{"formula": "F2IKPb", "sg": "Cmcm, #63", "xc": "ML-r2SCAN+rVV10", "conduction-band effective mass [m₀]": 0.65}
{"formula": "HLaPo", "sg": "P-6m2, #187", "xc": "ML-r²SCAN", "conduction-band effective mass [m₀]": 0.40}
{"formula": "DyP2S6Tl", "sg": "I-4m2, #119", "xc": "ML-r2SCAN+rVV10", "conduction-band effective mass [m₀]": 1.41}
{"formula": "SnCl2H2", "sg": "P-1", "xc": "ML-r2SCAN+rVV10", "conduction-band effective mass [m₀]": 0.60}
{"formula": "CuF7Hg", "sg": "P2_1, #4", "xc": "ML-r²SCAN", "conduction-band effective mass [m₀]": 2.63}
{"formula": "K4Li4TaP4WO19", "sg": "C2/c", "xc": "ML-HSE06 with spin-orbit coupling where it matters, over all directions", "conduction-band effective mass [m₀]": 10.0}
{"formula": "GdO16WZr6", "sg": "I422, #97", "xc": "ML-r²SCAN", "conduction-band effective mass [m₀]": 3.2}
{"formula": "Li5Mg2Zn3Cl15", "sg": "Cm", "xc": "ML-r2SCAN+rVV10", "conduction-band effective mass [m₀]": 0.52}
{"formula": "Cs3KTe2O8", "sg": "P-3m1", "xc": "ML-r²SCAN", "conduction-band effective mass [m₀]": 0.59}
{"formula": "Cs2SCl6", "sg": "Fm-3m", "xc": "ML-HSE06 with spin-orbit coupling where it matters", "conduction-band effective mass [m₀]": 0.67}
{"formula": "Co2MgO8V2", "sg": "C2/m, #12", "xc": "ML-r2SCAN+U", "conduction-band effective mass [m₀]": 7.0}
{"formula": "LaO(NO3)", "sg": "Pcca", "xc": "ML-r2SCAN+rVV10", "conduction-band effective mass [m₀]": 7.9}
{"formula": "F32Ge7TcTi4", "sg": "P1, #1", "xc": "ML-r2SCAN+U", "conduction-band effective mass [m₀]": 40}
{"formula": "NdScInAgCl10", "sg": "P-1", "xc": "ML-r2SCAN+rVV10", "conduction-band effective mass [m₀]": 3.0}
{"formula": "Rb3BaMg4F13", "sg": "R3", "xc": "ML-r²SCAN", "conduction-band effective mass [m₀]": 0.52}
{"formula": "Al2Cl8GaTl", "sg": "P-3m1, #164", "xc": "ML-r2SCAN+rVV10", "conduction-band effective mass [m₀]": 1.05}